ML estimates (not simulated directly):

We ran ML-DFT-r2SCAN on AgFe3Y2HfAs4 [Pm] (remark: probably metallic, and in good metals electrons carry most of the heat) and found that its amorphous limit of the lattice thermal conductivity is 0.79 W/mK.

When BaCaSe2O6 [I41/a] is calculated with ML-DFT-r2SCAN, the amorphous limit of the lattice thermal conductivity is 0.77 W/mK.

We ran ML-DFT-r2SCAN on Ca2RuZn6 [P-3m1] (remark: probably metallic, and in good metals electrons carry most of the heat) and found that its amorphous limit of the lattice thermal conductivity is 0.70 W/mK.

When Fe4Pd2Hf2C [I4/mmm] is calculated with ML-DFT-r2SCAN (remark: probably metallic, and in good metals electrons carry most of the heat), the amorphous limit of the lattice thermal conductivity is 1.0 W/mK.

When CuPtInGe2 [I-4m2] is calculated with ML-DFT-r2SCAN (remark: probably metallic, and in good metals electrons carry most of the heat), the amorphous limit of the lattice thermal conductivity is 0.58 W/mK.

When Au2Mg2CaGe2 [R-3m] is calculated with ML-DFT-r2SCAN (remark: probably metallic, and in good metals electrons carry most of the heat), the amorphous limit of the lattice thermal conductivity is 0.62 W/mK.

When Cu2BS3 [R-3m] is calculated with ML-DFT-r2SCAN (remark: probably metallic, and in good metals electrons carry most of the heat), the amorphous limit of the lattice thermal conductivity is 0.9 W/mK.

When Ga2NiZr6 [P-62m] is calculated with ML-DFT-r2SCAN (remark: probably metallic, and in good metals electrons carry most of the heat), the amorphous limit of the lattice thermal conductivity is 0.83 W/mK.

When Mo2PrNaO8 [P4/nnc] is calculated with ML-DFT-r2SCAN, the amorphous limit of the lattice thermal conductivity is 0.9 W/mK.

We ran ML-DFT-r2SCAN on SrSbTeGa6 [P-31c] (remark: probably metallic, and in good metals electrons carry most of the heat) and found that its amorphous limit of the lattice thermal conductivity is 0.50 W/mK.

We ran ML-DFT-r2SCAN on GaAlBi2 [I-42d] and found that its amorphous limit of the lattice thermal conductivity is 0.41 W/mK.

We ran ML-DFT-r2SCAN on W31N48 [C2] (remark: probably metallic, and in good metals electrons carry most of the heat) and found that its amorphous limit of the lattice thermal conductivity is 1.5 W/mK.

We ran ML-DFT-r2SCAN on Au3Fe12TaO4 [P21/m] (remark: probably metallic, and in good metals electrons carry most of the heat) and found that its amorphous limit of the lattice thermal conductivity is 1.0 W/mK.

We ran ML-DFT-r2SCAN on Hf3P4Ga [P63mc] (remark: probably metallic, and in good metals electrons carry most of the heat) and found that its amorphous limit of the lattice thermal conductivity is 0.9 W/mK.

We ran ML-DFT-r2SCAN on GaNi5Se7S [I41md] (remark: probably metallic, and in good metals electrons carry most of the heat) and found that its amorphous limit of the lattice thermal conductivity is 0.73 W/mK.

When Se2RhPd [I4/mmm] is calculated with ML-DFT-r2SCAN (remark: probably metallic, and in good metals electrons carry most of the heat), the amorphous limit of the lattice thermal conductivity is 0.59 W/mK.

When Th2Sb3Si3 [Pmmm] is calculated with ML-DFT-r2SCAN (remark: probably metallic, and in good metals electrons carry most of the heat), the amorphous limit of the lattice thermal conductivity is 0.61 W/mK.

When Zr3V5 [P63/mcm] is calculated with ML-DFT-r2SCAN (remark: probably metallic, and in good metals electrons carry most of the heat), the amorphous limit of the lattice thermal conductivity is 0.81 W/mK.

We ran ML-DFT-r2SCAN on yttrium gallium garnet (Y3Ga5O12) and found that its amorphous limit of the lattice thermal conductivity is 1.6 W/mK.

We ran ML-DFT-r2SCAN on Sc3Tl5Cu4IrS6 [P-1] and found that its amorphous limit of the lattice thermal conductivity is 0.47 W/mK.

When Ag2SrSiF8 [P2/m] is calculated with ML-DFT-r2SCAN, the amorphous limit of the lattice thermal conductivity is 0.70 W/mK.

We ran ML-DFT-r2SCAN on CoV12Ge3 [Pmmm] (remark: probably metallic, and in good metals electrons carry most of the heat) and found that its amorphous limit of the lattice thermal conductivity is 1.4 W/mK.

When NbLiO2F2 [C2] is calculated with ML-DFT-r2SCAN, the amorphous limit of the lattice thermal conductivity is 1.2 W/mK.

When Pd4Au2Zn3 [C2/m] is calculated with ML-DFT-r2SCAN (remark: probably metallic, and in good metals electrons carry most of the heat), the amorphous limit of the lattice thermal conductivity is 0.72 W/mK.

We ran ML-DFT-r2SCAN on AlPt2Se3 [P-3m1] (remark: probably metallic, and in good metals electrons carry most of the heat) and found that its amorphous limit of the lattice thermal conductivity is 0.55 W/mK.

When Ni3Ta6Zr2Te15S6 [C2/m] is calculated with ML-r2SCAN+rVV10 (remark: probably metallic, and in good metals electrons carry most of the heat), the amorphous limit of the lattice thermal conductivity is 0.38 W/mK.

When Cr2NbSi [Ama2] is calculated with ML-DFT-r2SCAN (remark: probably metallic, and in good metals electrons carry most of the heat), the amorphous limit of the lattice thermal conductivity is 1.6 W/mK.

When Cu2TeSeS6 [P-31m] is calculated with ML-r2SCAN+rVV10 (remark: probably metallic, and in good metals electrons carry most of the heat), the amorphous limit of the lattice thermal conductivity is 0.59 W/mK.

We ran ML-DFT-r2SCAN on YbNb3BMo6Se9 [Cmcm] (remark: probably metallic, and in good metals electrons carry most of the heat) and found that its amorphous limit of the lattice thermal conductivity is 0.68 W/mK.

We ran ML-DFT-r2SCAN on Pt9CrV2 [P4/mmm] (remark: probably metallic, and in good metals electrons carry most of the heat) and found that its amorphous limit of the lattice thermal conductivity is 0.9 W/mK.

We ran ML-DFT-r2SCAN on ZnMg2Hf3 [P4/mmm] (remark: probably metallic, and in good metals electrons carry most of the heat) and found that its amorphous limit of the lattice thermal conductivity is 0.64 W/mK.

We ran ML-r2SCAN+U on K6Ge2O7 [P21/c] and found that its amorphous limit of the lattice thermal conductivity is 0.82 W/mK.